Machine-learning estimates, not calculations

At the surrogate r2SCAN+rVV10 level, Im-3m Fe(110)/Ibam Ba2ZnBi2(010) (remark: this method failed a lab check: work of separation) shows a work of separation of 1.51 J/m². At the surrogate r2SCAN+rVV10 level, Pm-3m KMgF3(110) on Cc Ga2Se3(010) shows a work of separation of 0.65 J/m².